A fitted model's guesses (not first-principles results)

La₉NiIr₅PdRu (Pmma) by ML-r2SCAN -> estimated band gap E_g 0.0 eV
a-SrYSiOx (Sr:Y:Si = 38:36:26) by an ML model of a learned potential -> ρ 4.3 g/cc